Estimates, from a fitted model

The room-temperature ML-estimated high-frequency permittivity for GdNiBi0.98Pb0.02 is approximately 20.8.